| Formula | Symmetry | Method | Result |
|---|---|---|---|
| monoclinic Sn4W2S9 | C2/c | ML-hybrid DFT (HSE06) | optical anisotropy Δn 0.50 |
| rhombohedral Th3Zn4 | R-3 | ML-DFT (r2SCAN) | negative ratio of transverse to axial strain 0.36 |
| junction between Zn0.9375Cd0.0625S0.375Se0.625 and AlAs on GaAs0.125P0.875(001) | - | ML-HSE06 + spin-orbit coupling | estimated band gap of AlAs 1.6 eV |
| rhombohedral O4Ni3 | R-3m | ML-r²SCAN+rVV10 | volume 9.7 Å³/atom |